Estimates from a network trained on simulations for materials that may not exist (not first-principles results)

formula	symmetry	system	theory	work function [eV]
Hf2Ru3Si	P63/mmc	(0001) surface plane	ML-r²SCAN	3.59
Co5Ga	P-62m	(11-21) surface	ML-r²SCAN	4.71
Cr4Sc9	R-3m	(10-11) surface plane	ML-r²SCAN	3.29
TiWIr6	P-6m2	(20-21) surface	ML-r²SCAN	4.95